Estimates, from a fitted model

ML-estimated thermal conductivity [W/(m K)]
HfTe2Pd3Se6, 1.79
K2TlCl3, 0.92
CsSe, 0.69
HBrO3, 1.47
CrGeSe3, 2.78
SiPdN, 16.3
Sb2TiYb, 5.6
K3Cr2I6Cl3, 0.56
Rb2NaI3, 0.88
Ir0.86Re0.14, 97
Zn0.97Be0.03Te, 7.8
NdAs0.4N0.6, 3.07
Cs2OsCl4, 0.69
Ba2NaV5Ni2O17, 1.89
Ag0.96Tl0.04Cl, 0.57
RbNbH9NO6, 0.92
FeGa2, 3.23
monoclinic LaErYbLuSi4O14 (C2/m, No. 12), 3.59
KAlP2S7, 1.25
EuCeF6, 2.09
TaHO3, 5.2
LaCuTe2, 1.12
Zr0.648P0.162S2, 2.17
Zn3.59Ce0.41Bi3, 1.34
ordered AgBr0.6Cl0.4, 0.67
cubic Al3.4In0.6N3As (F-43m, No. 216), 8.3
hexagonal GeC (P6_3mc, No. 186), 443
Zr0.71Y0.29O1.926, 2.85
Ba0.47Sr0.03TaO3, 2.30
Pr3NbO7, 0.93
Ag2ZnGeTe4, 0.97
Cu0.01Bi2Te1.9SeS0.1, 0.72